Machine-learning estimates, not calculations

fluorite-type NiSi2 (111) on top of orthorhombic ZnSiN2 (120)
functional: ML-predicted r2SCAN+rVV10
remark: this method failed a lab check: work of separation
ideal work of separation: 2.08 J/m^2

bcc Cs (111) on top of body-centered tetragonal In (101)
functional: ML-predicted r2SCAN+rVV10
ideal work of separation: 0.66 J/m^2

K (110) in contact with Ti-ended Mn5Si3-structured Ti5Si3 (10−11)
functional: ML-predicted r2SCAN+rVV10
remark: this method has passed no lab check, and failed one on pairs that react
ideal work of separation: 0.91 J/m^2

Pnnm InS(010) on P63/m Si3N4(10-10)
functional: ML-predicted r2SCAN+rVV10
ideal work of separation: 1.39 J/m^2

cubic Sr3SnO (100) on top of tetragonal Zr3Ge (100)
functional: ML-predicted r2SCAN+rVV10
ideal work of separation: 1.77 J/m^2

Pt(001) on TaN(10−10) (tungsten carbide structure)
functional: ML-predicted r2SCAN+rVV10
remark: this method has passed no lab check, and failed one on pairs that react
ideal work of separation: 2.51 J/m^2

oP10-CrB4 (001) on top of cubic CsAu (110)
functional: ML-predicted r2SCAN+rVV10
remark: this method failed a lab check: work of separation
ideal work of separation: 1.24 J/m^2

Pm-3m YbIn(110) on Fm-3m CeO2(110)
functional: ML-predicted r2SCAN+rVV10
remark: this method failed a lab check: work of separation
ideal work of separation: 2.19 J/m^2